1. Rb2As6Se9 (P-31m): ML-r2SCAN+rVV10 G-modulus 12.8 GPa